{"compound": "Sr2PdZn7", "space_group": "P-4m2, no. 115", "method": "ML-r²SCAN", "interband ε2 (0.5 eV)": 97}
{"compound": "VNi2Ag", "space_group": "I-42d, no. 122", "method": "ML-r²SCAN", "interband ε2 (0.5 eV)": 64}